# Surrogate-model predictions for real and hypothetical materials

[ML-HSE06] AcP3S9(010) surface (C222_1), from the bulk band edges: ionization potential = 7.1 eV
[ML-r2SCAN with HSE06 band edges] Ta2B on In2AsP(110) (remark: this method failed a lab check): E_c − E_F at the interface = -0.1 eV
[ML-r2SCAN] BaCo5Ge3 (Cmmm): formation enthalpy = -0.1 eV atom⁻¹
[ML-r2SCAN] Y24Al7TcO48 (P1): bulk modulus K = 150 GPa
[ML-HSE06 + spin-orbit coupling] In0.25Al0.625Ga0.125As/In0.8125Ga0.1875P on GaAs(110) (remark: this method failed a lab check): barrier height for holes going from In0.25Al0.625Ga0.125As to In0.8125Ga0.1875P = 0.1 eV
[ML-r2SCAN+rVV10 with HSE06 band edges] cubic La2O3(110) with a TiSi2(001) [Fddd] overlayer (remark: this method failed a lab check): E_c − E_F at the interface = 1.3 eV
[ML-RPBE] Zr2C(111) surface (Fd-3m): C adsorption energy (RPBE) = 0.9 eV
[ML-HSE06 + spin-orbit coupling] HgMgSe (Hg content 68.75%)/MgS heterojunction, strained to GaAs (110) (remark: this method failed a lab check): barrier height for holes going from Hg0.6875Mg0.3125Se to MgS = 1.9 eV
[ML-r2SCAN+rVV10] RuAl(110)/CaCO3(10−14) (remark: this method failed a lab check): reversible work per unit area to separate the interface into two free surfaces = 0.7 J m⁻²
[ML-r2SCAN with hybrid band edges] Y0.8Hf0.2O1.6/4H-SiC gate stack (remark: a learned potential made the glass; this method failed a lab check): conduction band offset (CBO, Y0.8Hf0.2O1.6 relative to 4H-SiC) = 0.1 eV
[ML-r2SCAN+rVV10] Ba2BO2SI (P2_1/m): hole effective mass m_p* = 1.6 mₑ
[ML-DD-RSH-CAM] KGeBS4 (P-1), K vacancy (V_K) (remark: further charges may be stable): acceptor ionization energy (0/-) = 0.9 eV
[ML-r2SCAN] BaMg2(PO4)2 (P6_3/mmc): ion-clamped dielectric constant (r²SCAN) = 2.6
[ML-r2SCAN+rVV10] bilayer Bi2TeSe2 (remark: this method failed a lab check): energy per unit area required to separate the layers = 0.29 J m⁻²
[ML-r2SCAN+rVV10 with HSE06 band edges] cubic SrS(100) covered by tetragonal CdZnTe2(001) [zincblende (100)]: barrier height for holes going from CdZnTe2 to SrS = 1.5 eV
[ML-r2SCAN] YFe4P12 (Im-3), neutral Fe vacancy (V_Fe), under iron-rich conditions: E_f = 3.1 eV